Task: estimate the ML-HSE06 hybrid DFT result for MgTiP2O8 (C2/m, No. 12).
Answer: estimated band gap 3.9 eV

Task: estimate the ML-HSE06 hybrid DFT result for H3CeNp2O9 (P-3m1, No. 164).
Answer: estimated band gap 2.4 eV

Q: What does ML-HSE06 hybrid DFT give for Sn2Ba2As3P (C2, No. 5)?
A: The estimated band gap is 1.2 eV.

Q: What does ML-HSE06 hybrid DFT give for Cu3InNbZrTe6 (P-6m2, No. 187)?
A: The estimated band gap is 0.0 eV.